Formula  Symmetry  Functional  Largest phonon band gap [cm⁻¹]
Pa2Ti2Sn4O13  P1  ML-r²SCAN  15